ML-r²SCAN+rVV10 gives the Sc(0001)/Ta2Si(101) (CuAl2 type) interface (remark: this method failed a lab check) a work of separation of 3.78 J/m².
ML-r²SCAN+rVV10 predicts that the Re(0001)/Ti-terminated Ti2AlC(0001) (211 MAX type) interface (remark: this method failed a lab check) has a work of separation of 5.46 J/m².
ML-r²SCAN+rVV10 gives the Ba(110)/Mo-terminated MoC(0001) (tungsten carbide type) interface (remark: this method failed a lab check) a work of separation of 1.81 J/m².
ML-r²SCAN+rVV10 gives K(110) on NiGe(111) (MnP structure) (remark: this method failed a lab check) a work of separation of 1.22 J/m².